Surrogate-model predictions (not simulated directly):

crystal & method & valence band discontinuity ΔE_v (positive if higher in RbBr) [eV] \\
\hline
cubic RbBr (110) on a cubic Ca₃SnO (110) substrate & ML-r2SCAN+rVV10 with HSE06 band edges & -5.5 \\